ML-DFT-r2SCAN predicts that the (10-14) surface plane of rhombohedral Cu9Cd3SnAs3S13 in R3 (from the bulk band edges) has an ionization potential (IP) of 5.2 eV.
ML-DFT-HSE06 gives the (101) surface plane of tetragonal Cs2PtH4 in P42/mnm (from the bulk band edges) an ionization potential (IP) of 4.8 eV.
ML-DFT-HSE06 gives the (010) surface plane of orthorhombic Fe2SeSO8F2 in Cmm2 (from the bulk band edges) an ionization potential (IP) of 9.6 eV.
ML-r2SCAN+rVV10 predicts that the (102) surface plane of tetragonal Ba2TeS in I-42d (from the bulk band edges) has an ionization potential (IP) of 4.4 eV.
ML-DFT-r2SCAN predicts that the (101) surface plane of tetragonal Sr2ON2 in I41/amd (from the bulk band edges) has an ionization potential (IP) of 2.6 eV.
ML-DFT-r2SCAN gives the (0001) surface of CaBi2O4 in R-3m (from the bulk band edges) an ionization potential (IP) of 4.6 eV.
ML-DFT-r2SCAN gives the (11-22) surface plane of hexagonal In2Ga4O9 in P63/mcm (from the bulk band edges) an ionization potential (IP) of 7.5 eV.
ML-DFT-r2SCAN gives the (010) surface of Gd2Si4CN6 in P21/c (from the bulk band edges) an ionization potential (IP) of 3.8 eV.
ML-DFT-r2SCAN gives the (010) surface plane of monoclinic BaSn(O2)2 in C2/m (from the bulk band edges) an ionization potential (IP) of 4.8 eV.
ML-DFT-r2SCAN gives the (001) surface plane of orthorhombic Ca3TiN3 in Cmcm (from the bulk band edges) an ionization potential (IP) of 3.0 eV.
ML-DFT-HSE06 gives the (010) surface plane of monoclinic C12H6KN4O2S in P21/m (from the bulk band edges) an ionization potential (IP) of 4.9 eV.
ML-DFT-HSE06 predicts that the (001) surface of NaHSO4 in P21/c (from the bulk band edges) has an ionization potential (IP) of 8.7 eV.
ML-DFT-HSE06 predicts that the (101) surface plane of orthorhombic MgBaSnO4 in Imma (from the bulk band edges) has an ionization potential (IP) of 4.4 eV.
ML-DFT-HSE06 gives the (010) surface plane of orthorhombic Ga2S3 (gallium(III) sulfide) in Iba2 (from the bulk band edges) an ionization potential (IP) of 6.6 eV.
ML-DFT-HSE06 gives the (0001) surface plane of trigonal Ba10(AsO4)6S in P-3 (from the bulk band edges) an ionization potential (IP) of 4.7 eV.
ML-DFT-HSE06 predicts that the (110) surface plane of orthorhombic KInGe4Se6S4 in C2221 (from the bulk band edges) has an ionization potential (IP) of 6.4 eV.